Neural-network predictions for known or invented materials (not simulated directly)

[ML-GW (G₀W₀@r²SCAN)] CuIn3P2S2 in Fmm2, no. 42: predicted E_gap = 0.62 eV
[ML-DD-r²SCANH with spin-orbit coupling] B8 BeS: predicted E_gap = 2.44 eV